Estimates, from a fitted model

For each compound: ML-estimated C33 [GPa]; ML-estimated melting point [K]; ML-estimated mean atomic volume [Å³]; ML-estimated energy of formation [eV/atom]
LaSe2Tl = 58 1462 31.3 -1.6
GaO = 160 1619 14.67 -2.0
AuCu4 = 190 1222 12.85 -0.05
CrGe2 [P6422] = 260 1228 14.36 -0.03
CGe2LuNi2 [I4/mmm] = 240 1489 13.77 -0.45
P0.97B0.03 = 38 757 21.7 -0.01
SbSe = 39 886 27.4 -0.23
Sn12PbAu3 = 100 568 25.3 -0.09
CeGe2Pb = 110 1355 23.5 -0.57
CGe = 410 2030 11.92 0.12
Pr0.8Ce0.2 = 54 1088 34.4 -0.06
I3KZn = 23 626 39.0 -1.1
CsAlSe2 = 36 1139 33.7 -1.4
Fe3SiSe2N3 = 160 1371 14.25 -0.41
As4Ge2NiTm2 [I4/mmm] = 150 1352 19.49 -0.74
Sn0.3Bi0.7 = 63 505 31.7 -0.03
C2CaCuO6 [R-3] = 90 1274 10.80 -1.9
B3H9Na = 28 385 8.87 -0.15
Hf11Pt18 = 340 2468 17.10 -1.1
Ni0.98Nb0.02O = 370 2168 9.16 -1.3
B2CCo2Sc = 320 1883 9.81 -0.51
HoMg2 = 90 1160 25.6 -0.11
CNi2O2Y = 260 1629 11.48 -1.5
AsBa = 61 1488 35.7 -1.2
H9Li5Rh2 [I4/mcm] = 90 775 8.63 -0.39
Ga0.8Sc0.2N = 300 2161 11.90 -1.0
Cr2Cs3NaO8 = 52 1105 19.13 -2.1
Ho2FeP3O12 = 180 1486 12.33 -2.9
Nd2Zn3Ru3O12 = 260 1595 11.80 -2.0
Ga4Si3 = 140 723 19.43 -0.03
AsB2InS3Se4 = 30 725 24.3 -0.33
GaNiY = 120 1399 18.11 -0.64